Surrogate-model predictions for possibly hypothetical materials

1. a-Ga–As–Sb–Se (21 at.% Ga, 17 at.% As, 22 at.% Sb and 40 at.% Se): an ML model of a learned potential specific mass 5.12 g/cm³
2. GaAs/Al0.25Ga0.75P0.6875Sb0.3125 on GaAs0.0625P0.9375(001): ML-HSE06 + SOC (remark: this method failed a lab check) conduction-band offset (Al$_{0.25}$Ga$_{0.75}$P$_{0.6875}$Sb$_{0.3125}$ minus GaAs) -0.21 eV
3. Sr$_{12}$Mg$_2$As$_5$H$_{13}$ (No. 9): ML-r2SCAN+rVV10 conduction-band effective mass 1.19 m_e
4. a-SiAlZnO$_x$ (Si:Al:Zn = 66:29:5): ML-r2SCAN+rVV10 (remark: a learned potential made the glass) formation energy E$_f$ -2.96 eV per atom
5. ScGa on AlSb(001): ML-r2SCAN with HSE06 band edges (remark: this method failed a lab check) barrier height Φ$_{Bn}$ 0.77 eV
6. C2/m Ni3Sn4(100) on P4/nmm BaHCl(001): ML-r2SCAN+rVV10 with HSE06 band edges (remark: this method failed a lab check) barrier height Φ$_{Bn}$ 1.72 eV
7. Ti$_3$Pd$_2$Rh$_9$S$_{24}$ (No. 156): ML-r2SCAN K$_0$ 65 GPa
8. Ga$_7$GeAs$_3$S$_4$ (No. 6): ML-HSE06 estimated band gap E$_g$ 1.67 eV
9. ScTiAl$_4$Si$_4$ (No. 123): ML-r2SCAN ρ(300 K) 17.3 μΩ-cm
10. RbZn$_3$GaGe$_2$O$_9$ (No. 2), temperature: 300: ML-r2SCAN average LTC at room temperature excluding isotope scattering, from r2SCAN Boltzmann transport calculations 2.48 W/(m·K)
11. In0.25Ga0.75As0.0625P0.9375/GaAs0.1875P0.8125 on Si(001): ML-HSE06 + SOC (remark: this method failed a lab check) conduction-band offset (GaAs$_{0.1875}$P$_{0.8125}$ minus In$_{0.25}$Ga$_{0.75}$As$_{0.0625}$P$_{0.9375}$) 0.02 eV
12. PaIO$_6$ (No. 148), at 300 K: ML-r2SCAN+rVV10 lattice thermal conductivity κ$_{pure}$ of isotopically pure material 11.8 W/(m·K)